Approximate values from a learned model for materials that may not exist

MoScFeO6 (P-31c) by ML-r2SCAN → estimated direct-gap volume deformation potential aV -0.03 eV
TaRb3Te3S (P-62c) by ML-r2SCAN+rVV10 → atomisation energy per atom 3.74 eV per atom
TiGeTe4 (Cmc21), for T = 300 K by ML-r2SCAN+rVV10 → phonon frequency below which 90% of the heat is carried 79 cm^-1
double perovskite FeCa2SbO6, for T = 300 K by ML-r2SCAN+U → κL 6.2 W/(m·K)
interface of tin with Al0.375Ga0.625As0.9375P0.0625 on Si(001) by ML-HSE06+SOC → estimated band gap of Sn 0.234 eV
Al3Mg (Pm-3m) by ML-r2SCAN → reflectance dip wavelength 718 nm
cadmium sulfide (P3221), neutral missing sulfur atom (VS), S-rich by ML-r2SCAN+rVV10 → change in total magnetic moment 0.00 μB
IrPt3P4 (Immm) by ML-r2SCAN → imaginary relative permittivity (2nk) at 633 nm 16.5
CrCuF6 (P-1) by ML-r2SCAN+U → slope of Eg versus pressure -5 meV/GPa
Nd3AsSe2 (P-3m1) by ML-r2SCAN+rVV10 → luminous transmittance of a 10 nm thick film 72.6 %
Y2MoO6 (P212121), Cl on O's site, in the growth that favours it most by ML-r2SCAN with HSE06 band edges (remark: further charges may be stable) → charge-state 0 formation energy (EF at the VB maximum) 1.54 eV
Bi6PdCa2 (Amm2) by ML-r2SCAN → localized surface plasmon resonance quality factor −ε1/ε2 at 633 nm 0.61
amorphous Ge28In20Te52 by ML-r2SCAN+rVV10 (remark: a learned potential made the glass) → mean bond length 2.791 angstrom
gallium niobate (C2/m) by ML-r2SCAN → ΔE(VB1–VB2) 0.021 eV
NiGeTe2Pt (P63/mmc) by ML-r2SCAN+rVV10 → lightness (L*) 80.6
La4Sc6Cu3Ni2Sn10 (P4/nmm) by ML-r2SCAN → DOS at the Fermi level 0.435 per eV per atom